Machine-learning estimates, not calculations

According to ML-estimated HSE06, the (C_N + Ti_Si) complex in sinoite (disilicon dinitride oxide) has a complex binding energy (isolated defects minus complex) for C_N^• + Ti_Si^× -> (C_N–Ti_Si)^• of -0.07 eV.
According to ML-estimated HSE06, the (Vac_O + N_i) complex in ceria (CeO2) (Fm-3m) has a complex binding energy (isolated defects minus complex) for neutral defects of 2.07 eV.
At the ML-predicted HSE06 level, the (Mg_Al + Cu_i) complex in rhombohedral perovskite lanthanum aluminate shows a complex binding energy (isolated defects minus complex) for neutral defects of 5.26 eV.
According to ML-predicted HSE06, the (Bi_Ge + O_i) complex in germanium-I has a complex binding energy (isolated defects minus complex) for Fermi energy at the valence band edge of 0.01 eV.